Crystal	Space group	Functional	Debye temperature θ_D [K]
Sr-Pt-Al compound SrPtAl6	No. 123	ML-r2SCAN meta-GGA	393
Ta-Nb-Ru compound Ta4Nb4Ru	No. 139	ML-r2SCAN meta-GGA	274
Au-Ti-Pd compound AuTiPd6	No. 123	ML-r2SCAN meta-GGA	297
Pb2V2TaMg2O9	No. 2	ML-r2SCAN+U	387
Ru-Bi-Zn compound Ru3BiZn4	No. 166	ML-r2SCAN meta-GGA	291
Mg3Ir4Si (magnesium iridium silicide)	No. 47	ML-r2SCAN meta-GGA	386
Ag3Pd3Te8 (silver palladium telluride)	No. 166	ML-r2SCAN+rVV10	154
Ta5Nb4W	P4/mmm	ML-r2SCAN meta-GGA	252
Al2Mg2Ir4B (aluminum magnesium iridium boride)	No. 139	ML-r2SCAN meta-GGA	363
Ba2V6Ga2Ag4B3Pt	No. 115	ML-r2SCAN meta-GGA	305
ZrScSb (zirconium scandium antimonide)	No. 216	ML-r2SCAN meta-GGA	283
Sm2Te3O9	No. 2	ML-r2SCAN meta-GGA	290
Ti6O2C	No. 58	ML-r2SCAN meta-GGA	687
Ir-Zn-Al compound Ir5Zn4Al	No. 123	ML-r2SCAN meta-GGA	364
Zn7In3	Cmce	ML-r2SCAN meta-GGA	212
Sr8Mn3RuO16 (strontium manganese ruthenium oxide)	No. 139	ML-r2SCAN+U	529
Ba4As3	Pbam	ML-r2SCAN+rVV10	186
ZrMgSn	C222	ML-r2SCAN meta-GGA	348
CaTi2Pt3	P6/mmm	ML-r2SCAN meta-GGA	301
Pt-Cu-Au-Zn compound PtCuAuZn	No. 47	ML-r2SCAN meta-GGA	285
Li-Pd-Cu compound LiPd2Cu5	No. 55	ML-r2SCAN meta-GGA	342
TiSb4 (titanium antimonide)	No. 15	ML-r2SCAN meta-GGA	243
V-Ni-Be compound V3NiBe	No. 11	ML-r2SCAN meta-GGA	521
La-Pt-Cu-Rh compound LaPtCuRh2	No. 119	ML-r2SCAN meta-GGA	261